| crystal | space group | theory | electron effective mass [electron masses] |
|---|---|---|---|
| cubic ordered Cs0.375K2.625Te3As | P2_13 | ML-r²SCAN+rVV10 | 4 |